Surrogate-model predictions

| Compound | Method | Remark | Work of separation [J/m2] |
|---|---|---|---|
| Cmce Ga(100) on R-3m RbTmS2(10-14) | surrogate r²SCAN+rVV10 | this method failed a lab check: work of separation | 0.76 |
| film of Pnma NiSi(001) on F4̄3m ZnTe(110) | surrogate r²SCAN+rVV10 | this method failed a lab check: work of separation | 0.89 |
| Pnma Cr3C2(100) on Fd-3m Si(110) | surrogate r²SCAN+rVV10 | this method failed a lab check: work of separation | 3.5 |
| film of Pm3̄m ZrRh₃(100) on I4̄ ZnGa₂Se₄(100) | surrogate r²SCAN+rVV10 | this method failed a lab check: work of separation | 2.39 |
| Pm-3m TmAu(100) on I4/mmm K2MgH4(001) | surrogate r²SCAN+rVV10 | this method failed a lab check: work of separation | 0.68 |
| film of P6/mmm YSi₂(101̄1) on C2/m Pt₃Si(101̄) | surrogate r²SCAN+rVV10 | - | 2.99 |
| Cmc21 WP2(010) on Pnma TiSi(001) | surrogate r²SCAN+rVV10 | - | 1.79 |
| film of I4₁/amd YSi₂(001) on Pm3̄m NdHg(111) | surrogate r²SCAN+rVV10 | - | 2.08 |
| film of P4₃2₁2 Cu₂S(102) on P3̄m1 ZrSe₂(0001) | surrogate r²SCAN+rVV10 | - | 0.58 |
| Fm-3m Ag(100) on Amm2 KNbO3(010) | surrogate r²SCAN+rVV10 | this method failed a lab check: work of separation | 0.71 |
| film of Fd3̄m LiGa(111) on Pm3̄m HfRu(110) | surrogate r²SCAN+rVV10 | - | 2.2 |
| film of Fm3̄m Pb(100) on Pnma SrCO₃(101) | surrogate r²SCAN+rVV10 | this method failed a lab check: work of separation | 0.34 |
| film of Pnnm Zr₂Se(100) on Fm3̄m Cu(100) | surrogate r²SCAN+rVV10 | - | 2 |
| P-3m1 CaMg2N2(0001) on P42/nmc HgI2(001) | surrogate r²SCAN+rVV10 | - | 0.47 |
| Zr-terminated Zr₂SnC(0001) (211 MAX structure) with a CuPd(110) overlayer | surrogate r²SCAN+rVV10 | this method has passed no lab check, and failed one on pairs that react | 4.41 |
| film of Fm3̄m CdO(100) on P6₃/mmc BaNiO₃(112̄0) | surrogate r²SCAN+rVV10 | - | 0.99 |
| film of Pm3̄n Nb₃Ge(110) on P6/mmm TaB₂(101̄1) | surrogate r²SCAN+rVV10 | - | 4.31 |
| film of Pmn2₁ WTe₂(001) on P6₃/mmc NiSb(0001) | surrogate r²SCAN+rVV10 | - | 1.39 |
| film of P6/mmm NbAu₂(112̄0) on Pnma YScO₃(100) | surrogate r²SCAN+rVV10 | this method failed a lab check: work of separation | 1.72 |
| film of Pnnm PtGe₂(110) on Im3̄m V(110) | surrogate r²SCAN+rVV10 | - | 3.47 |
| film of I4/mcm Mo₅Si₃(110) on Fddd TiSi₂(010) | surrogate r²SCAN+rVV10 | - | 3.68 |
| film of Im3̄m Nb(110) on R32 Ni₃S₂(101̄1) | surrogate r²SCAN+rVV10 | - | 3.51 |
| film of P4/mmm MnIr(112) on I4/mcm Zr₂Ni(101) | surrogate r²SCAN+rVV10 | - | 4.35 |
| C2/m Al2O3(100) on I4mm Pb2ZrTiO6(100) [perovskite (110)] | surrogate r²SCAN+rVV10 | - | 0.85 |